ML-r2SCAN gives GaZr on amorphous ZrO2 (remark: a learned potential made the glass; this method failed a lab check) a metal gate effective work function of 3.8 eV.